Crystal & Functional & Remark & W_sep [J m-2] \\
\hline
cubic Li (110)/hexagonal GaN (11-20) & ML-r2SCAN+rVV10 & this method failed a lab check & 1.9 \\
orthorhombic TaVO5 (100)/rhombohedral MoB2 (10-11), coincidence cell 3 & ML-r2SCAN+rVV10 & this method failed a lab check & 1.5 \\
cubic FeNi3 (111)/hexagonal GaN (11-20), coincidence cell 4 & ML-r2SCAN+rVV10 & this method failed a lab check & 2.4 \\
R-3m Bi4Te3(10-14) on Fm-3m PbS(110) & ML-r2SCAN+rVV10 & this method failed a lab check & 0.5 \\
cubic Y2Ti2O7 (100)/cubic BaS (100) & ML-r2SCAN+rVV10 & this method failed a lab check & 0.8 \\
R-3m CuInO2(01-12) on P-3m1 SnSe2(0001) & ML-r2SCAN+rVV10 & this method failed a lab check & 0.6 \\
P63/mmc Ti(0001) on P6/mmm TiB2(0001) & ML-r2SCAN+rVV10 & this method failed a lab check & 7.0 \\
hexagonal AlB2 (10-11)/tetragonal SnO (001) & ML-r2SCAN+rVV10 & this method failed a lab check & 0.6 \\